Source of all values: a machine-learned model estimating the named method's output, not calculations or measurements. Some random noise has been added.

Density functional theory with ML-estimated r2SCAN+rVV10 puts the relaxed work of adhesion for Pd-ended delafossite-type PdCoO2(0001) coated with Au(111), with N impurities at 6.3e14 cm⁻² at the boundary (remark: this method has passed no lab check, and failed one on pairs that react) at 1.42 J/m2.
With the ML-estimated HSE06 functional, the pair binding strength (energy by which the neutral pair lies below its separate neutral constituents) for a defect pair in MgO (Fm-3m) with In on the Mg sublattice next to the C-on-O substitution works out to 5.5 eV.
Turning to GeO2 (P3121) containing one Sb atom in place of a host O atom and Si substituting for Ge as nearest neighbours, the ML-estimated HSE06 pair binding energy (neutral charge states, negative if unbound) amounts to about -1.4 eV.
For one Nb atom in an interstitial position directly beside interstitial O in quartz-type GeO2, the binding energy (cost of moving the two defects far apart, all species neutral) at the ML-estimated HSE06 level of theory is 5.4 eV.
The ML-estimated HSE06 binding energy for the Zn interstitial and a substitutional Nb atom on neighbouring sites in Si (remark: all defects neutral) is 3.40 eV.
The separation energy per unit area (after relaxation, impurity kept on the side that minimizes the energy) for a film of Bi(0001) on YB6(111) (calcium hexaboride structure) with Al at 0.86 monolayer coverage at the interface (remark: not checked against measurements), according to ML-estimated r2SCAN, is 0.4 J/m2.
According to ML-estimated r2SCAN+rVV10, the relaxed work of separation (impurity left on the energetically preferred surface) for a layer of Bi(0001) on a substrate of FeB-type TiSi(210) with S at an areal density of 8.9 nm^-2 sandwiched between them (remark: this method has passed no lab check, and failed one on pairs that react) equals 0.47 J/m2.
In the case of Pd(001) in contact with HfO2(210) (polar orthorhombic hafnia structure) across an interface containing a sheet density of 1.3e15 C atoms per cm² (remark: this method failed a lab check: a work of adhesion's change between two substrates), the film-substrate work of separation (including relaxation, with the impurity remaining on the surface where it is more stable) from ML-estimated r2SCAN+rVV10 is about 1.44 J/m².
The ML-estimated r2SCAN+rVV10 functional places the work of separation after relaxation for the Pb(111)-on-molybdenum disilicide-type MoSi2(001) interface carrying Mg at an areal density of 10.8 nm^-2 (remark: this method has passed no lab check, and failed one on pairs that react) at about 1.9 J/m2.
According to ML-estimated r2SCAN+rVV10, the relaxed work of separation for the Nb(110)-on-C49-type HfSi2(111) interface carrying 2.6e14 S atoms per square centimetre (remark: this method has passed no lab check, and failed one on pairs that react) equals about 2.6 J/m2.
Modelling substitutional C at the Sb/Si(001) interface (remark: an idealized interface) with ML-estimated r2SCAN, one finds that the bulk-to-interface transfer energy (dopant energy at the best interface site minus that in the semiconductor) is about 0.37 eV.
System: the nearest-neighbour configuration of one Zr atom in an interstitial position and the B_Si substitutional defect in SiGe; functional: ML-estimated HSE06; binding energy (neutral pair relative to its separate neutral parts, positive if bound): about 1.7 eV.
Next is the product of an adsorbed Na atom falling into a single S vacancy in monolayer WS2, where ML-estimated HSE06 puts the pair stabilization energy (energy saved by combining two neutral defects into a neutral complex) at 1.66 eV.
For the neutral-pair binding energy of substitutional N on the S site paired with B at an interstitial site at nearest-neighbour distance in bulk 2H-MoS2, ML-estimated HSE06 yields 2.6 eV.
ML-estimated r2SCAN predicts the segregation energy (dopant energy at the best interface site minus that inside the semiconductor) for the H_i defect at the buried interface of Pd-covered Si(111) (remark: an idealized interface) to be about -0.37 eV.
For the CaGe/Ge(110) interface with Se substituting for Ge (remark: an idealized interface), the interfacial segregation energy (energy at the preferred interface site, taking the semiconductor interior as zero) expected from ML-estimated r2SCAN is -2.2 eV.
In ML-estimated HSE06, the defect-pair binding energy (all species neutral, positive for attraction) associated with Si with the Ru interstitial sitting right next to one S atom in an interstitial position is 1.0 eV.
